According to ML-r²SCAN+rVV10, P63/mmc Cr2AlC(0001) on Pnma NiSi(011) (remark: this method failed a lab check) has a separation work of 4.32 J/m². According to ML-r2SCAN meta-GGA, a neutral N vacancy (V_N) in silicon nitride (Si3N4) (space group P63/m, hexagonal) (μ_N at the N-rich limit) has a formation energy E_f of 5.92 eV. According to an ML model of a learned potential, amorphous tin-silicon-tellurium-selenium (48 at.% Sn, 4 at.% Si, 33 at.% Te and 15 at.% Se) has a dens. of 5.47 g/cm3. At the ML-r2SCAN meta-GGA level, Tl7Ge3B14As6Pb3N7 (space group P-1, triclinic) shows an estimated bandgap of 0.45 eV. According to ML-r2SCAN meta-GGA, Ni2Rh2AsP (space group P4mm, tetragonal) has a shear modulus G of 73 GPa. At the ML model of the study of adsorption in HSE06+D4 (starting from r²SCAN's structures) level, the (001) surface of ZrY3Pb2 (space group I4mm) shows a CO adsorption energy (HSE06+D4) of -1.85 eV. At the ML-r2SCAN meta-GGA level, ScZrTaOs3 (space group P4mm) shows a ħω_p of 3.57 eV. According to ML-r2SCAN meta-GGA, the (102) facet of CoPdSi4 (space group P4/mmm, tetragonal) has a surface formation energy of 1.25 J/m². At the ML-r²SCAN+rVV10 level, FrK4H5 (space group C2/m, monoclinic) shows a hole effective mass mh* of 1.77 mₑ. According to ML-r²SCAN+rVV10, AgGaGeTe4 (space group I-4, tetragonal) has an effective mass of electrons of 0.44 mₑ. At the ML-r²SCAN+rVV10 level, the Ir(110)–1L PdSe2 interface shows an unrelaxed separation energy per unit area of 3.27 J/m². At the ML-r2SCAN meta-GGA level, the (001) facet of Pd9CuGa2 (space group Pmm2, orthorhombic) shows an E_vac − EF of 4.85 eV.